Surrogate-model predictions

BAs(110) on top of CaAgP(10-10) by ML-estimated r²SCAN+rVV10 → work of separation 1.24 J/m²
P3121 IrGe4(0001) on Cmce CoGe2(110) by ML-estimated r²SCAN+rVV10 → work of separation 2.67 J/m²
HfSi2(021) on top of Cu3NbSe4(110) by ML-estimated r²SCAN+rVV10 (remark: this method failed a lab check: work of separation) → work of separation 1.11 J/m²
P4/nmm InBi(102) on P-6m2 MoP(0001) by ML-estimated r²SCAN+rVV10 → work of separation 2.83 J/m²